These calculated values have been blurred a little, so none is exact

The (O_i + O_i) complex in alpha-aluminum oxide was studied in approximate HSE06, where its (+/0) thermodynamic transition level below the conduction band edge equals 6.56 eV.